These calculated values have been blurred a little, so none is exact.

Note that the approximate r2SCAN (+/2+) CTL above the VBM for Hf on Al's site next to Si on Al's site in wurtzite AlN (P63mc) is 3.86 eV.
Next is Cl$_{O}$–Ca$_{Al}$ in corundum (Al$_{2}$O$_{3}$), where approximate PBE0 puts the (0/+) CTL above the VBM at 1.04 eV.
The short answer is that the approximate r2SCAN (2-/-) CTL above the VBM for Va$_{Be}$–Va$_{Be}$ in wurtzite BeO (remark: v_Be–v_Be can rearrange into a lower defect) is about 2.25 eV.
According to approximate r2SCAN, the (+/2+) CTL above the VBM for an As$_{B}$ center in cubic BAs (F$\bar{4}$3m, no. 216) equals 0.33 eV.
In this work, the (0/+) CTL above the VBM for Na on Cu's site next to interstitial H in Cu2O (Pn-3m) at the approximate r2SCAN level is about -0.02 eV.
The (0/+) CTL above the VBM for H$_{i}$–Va$_{Hf}$ in monoclinic HfO$_{2}$ (remark: the host may rearrange around v_Hf–H_i(+1); the host may rearrange around v_Hf–H_i(0)), according to approximate PBE0, is 1.6 eV.
The approximate HSE06 (3-/2-) CTL above the VBM for Va$_{B}$–Mg$_{B}$ in BN (F$\bar{4}$3m, no. 216) (remark: Mg_B–v_B can rearrange into a lower defect) is about 3.04 eV.
Estimated (2-/-) CTL above the VBM for Va$_{Hf}$–Si$_{Hf}$ in zircon-type HfSiO$_{4}$ (approximate PBE0): about 1.97 eV.
Question: For Si on Hf's site next to Ta on Hf's site in HfZrO4 (Pc, an ordered alloy), what is the (-/+) CTL above the VBM in approximate r2SCAN? Answer: about 3.62 eV.
The approximate HSE06 value of the (0/+) CTL above the VBM for Ge$_{Si}$–Al$_{Si}$ in quartz (SiO$_{2}$) (P3$_{2}$21, no. 154) is 0.6 eV.
As for Zn$_{Ga}$–W$_{In}$ in InGaZnO$_{4}$ (P2/m, no. 10, an ordered alloy), the (0/+) CTL above the VBM with approximate HSE06 comes out at 3.59 eV.
